Calculated results with some random noise added

The F_O-O_N complex in sinoite (Si2N2O) was studied in approximate HSE06, where its (2+/0) charge transition level above the VBM equals 2.3 eV.
Within approximate HSE06, the Si_Ge-V_Ge complex in rutile GeO2 (remark: Si_Ge–v_Ge(+2) can rearrange into a lower defect; the host may rearrange around Si_Ge–v_Ge(0); Si_Ge–v_Ge can rearrange into a lower defect) is found to have a (2+/0) charge transition level above the VBM of -0.03 eV.
The Be_B-H_i complex in hexagonal BN was studied in approximate HSE06, where its E_bind (n-type limit, E_F = E_c, > 0 is attractive) equals -0.61 eV.
The Ba_Hf-Mg_Hf complex in monoclinic HfO2 (P2_1/c) was studied in approximate HSE06, where its E_bind ((Ba_Hf-Mg_Hf)′′′′ from Ba_Hf′′ + Mg_Hf′′, > 0 is attractive) equals -0.83 eV.
The P_Si-V_Si complex in beta-Si3N4 was studied in approximate HSE06 (remark: the host may rearrange around P_Si–v_Si(+1); P_Si–v_Si can rearrange into a lower defect; v_Si can rearrange into a lower defect), where its E_bind (p-type limit, E_F = E_v, > 0 is attractive) equals 0.28 eV.
The F_O-Si_Hf complex in monoclinic HfZrO4 (Pc) (long-range-ordered alloy) was studied in approximate HSE06 (remark: some electrons of F_O–Si_Hf(-5) may be the host's own; F_O–Si_Hf(-5) may not be converged; some electrons of Si_Hf(-2) may be the host's own), where its E_bind ((F_O-Si_Hf)′′′′′ from F_O′ + Si_Hf′′ + 2 e⁻, > 0 is attractive) equals 1.01 eV.
Within approximate HSE06, the Si_C-Si_C complex in 4H-SiC (P6_3mc) is found to have a (2+/+) charge transition level above the VBM of 1.46 eV.
The C_O-Hf_Al complex in alpha-Al2O3 was studied in approximate HSE06, where its E_bind ((C_O-Hf_Al)^{••} from C_O^{•} + Hf_Al^{•}, > 0 is attractive) equals -0.18 eV.
Within approximate HSE06, the Sn_Si-V_Si complex in α-quartz SiO2 (P3_221) (remark: Sn_Si–v_Si(-2) can rearrange into a lower defect; Sn_Si–v_Si(-2) may not be converged; Sn_Si–v_Si(-4) may not be converged; Sn_Si–v_Si can rearrange into a lower defect) is found to have a (2−/4−) charge transition level above the VBM of 5.54 eV.
Within approximate HSE06, diffusion of interstitial bromine in wurtzite GaN (+1 charge state) (remark: In r2SCAN a form with the displaced host atom further from the guest, or the host further rearranged, lies up to 0.2 eV below the lowest compact form) is found to have a migration barrier in the (0 0 1) plane of 0.81 eV.
Diffusion of interstitial platinum in rock-salt MgO (+2 charge state) was studied in approximate HSE06, where its 3D migration energy barrier E_m equals 1.04 eV.
Within approximate HSE06, the Se_Si-Si_i complex in diamond cubic Si (remark: Se_Si–Si_i(0) has rearranged away from the named sites) is found to have an E_bind ((Se_Si-Si_i)^{×} from Se_Si^{×} + Si_i^{×}, > 0 is attractive) of 3.32 eV.
Within approximate HSE06, the O_As-V_As complex in zinc-blende GaAs (remark: O_As–v_As(-2) can rearrange into a lower defect; the host may rearrange around O_As–v_As(-2); O_As–v_As can rearrange into a lower defect; the host may rearrange around O_As(-1); v_As can rearrange into a lower defect) is found to have an E_bind ((O_As-V_As)′′ from O_As′ + V_As′, > 0 is attractive) of 0.85 eV.
F migration by the interstitial mechanism in CoSi2 (Fm-3m) (fluorite-type) was studied in approximate r²SCAN (remark: The final single points moved r2SCAN's barrier by -0.30 eV, so it depends on the k-points, or on which electronic state a run finds), where its 3D migration energy barrier E_m equals 2.18 eV.
The H_i-O_i complex in cubic Y2O3 (Ia-3) was studied in approximate HSE06, where its E_bind ((H_i-O_i)^{•} from H_i^{•} + O_i^{×}, > 0 is attractive) equals -0.09 eV.
Within approximate HSE06, Cl on O's site next to a vacancy of Cu in Cu2O (Pn-3m) is found to have a (0/−) charge transition level above the VBM of 1.77 eV.
The F_O-V_O complex in rutile (TiO2) was studied in approximate HSE06 (remark: sensitive to the host's soft mode), where its E_bind (neutral pair from neutral constituents, > 0 is attractive) equals -0.02 eV.
Al on Si's site next to Y on Zr's site in ZrSiO4 (I41/amd) was studied in approximate HSE06, where its E_bind (E_F = E_v + E_g/2, > 0 is attractive) equals -0.45 eV.
Within approximate HSE06, the V_As-V_In complex in CuAu-I ordered InGaAs2 (P-4m2) (long-range-ordered alloy) (remark: v_In can rearrange into a lower defect) is found to have an E_bind ((V_As-V_In)^{×} from V_As^{•} + V_In′, > 0 is attractive) of 1.48 eV.
Within approximate HSE06, the C_S-O_S complex in molybdenite (MoS2) (P6_3/mmc) (remark: C_S–O_S(-1) has its parts in two layers) is found to have an E_bind (n-type limit, E_F = E_c, > 0 is attractive) of -0.24 eV.
The As_C-Be_C complex in diamond (C) was studied in approximate HSE06, where its E_bind (p-type limit, E_F = E_v, > 0 is attractive) equals 3.16 eV.
Within approximate HSE06, the V_O-V_O complex in hafnon (HfSiO4) is found to have a (3−/4−) charge transition level above the VBM of 7.15 eV.
Within approximate HSE06, the Ca_Ga-Zn_Ga complex in monoclinic Ga2O3 (remark: the host may rearrange around Ca_Ga–Zn_Ga(+1)) is found to have a (+/0) charge transition level above the VBM of 0.63 eV.
Within approximate r²SCAN, diffusion of interstitial oxygen in wurtzite AlN (-2 charge state) is found to have a migration barrier in the (0 0 1) plane of 0.87 eV.